ML estimates for possibly hypothetical materials:

When a-Si0.7Sn0.25Ti0.05O2 is calculated with ML-r2SCAN+rVV10 (remark: a learned potential made the glass), the energy of formation ΔEf is -2.63 eV/atom. We ran ML-r2SCAN+rVV10 on Ta-terminated Ta2N(0001) with a Co(0001) overlayer (remark: this method failed a lab check) and found that its work of separation is 5.52 J/m². When Br2 O1 Ta2 (space group No. 157) is calculated with ML-DFT-r2SCAN, the E_f is -1.39 eV/atom. We ran ML-DFT-r2SCAN on a crystalline Ti3ZrN4 gate on amorphous HfO2, with 7 O/nm² at the interface (remark: a learned potential made the glass) and found that its ideal work of separation with unrelaxed surfaces is 4.63 J/m².